Neural-network predictions for real and hypothetical materials.

Formula & Space group & Case & Theory & Remark & Trap level E_t − E_v (-/0) [eV] \\
\hline
InGa2As3 & Cc & Mg on In's site & ML-HSE06 hybrid DFT & further charges may be stable & 0.01 \\
GdYO3 & Pnma & O vacancy & ML-r2SCAN with HSE06 band edges & further charges may be stable & 5.21 \\